# Neural-network predictions for known or invented materials

| Crystal | Space group | Theory | Result |
|---|---|---|---|
| SrGeF6 | R-3 | ML-r2SCAN meta-GGA | ε<sub>∞</sub> 1.98 |
| Tb<sub>2</sub>Hf<sub>2</sub>O<sub>7</sub> | Fd-3m | ML-HSE06 hybrid DFT | ε<sub>∞</sub> 4.00 |
| Ba2Si2AsP3 | C2 | ML-HSE06, on the structure from r2SCANh | high-frequency dielectric constant (HSE06) 8.4 |
| Ba<sub>2</sub>Ca<sub>3</sub>PrInO<sub>8</sub> | P3m1 | ML-HSE06 hybrid DFT | ε<sub>∞</sub> 3.65 |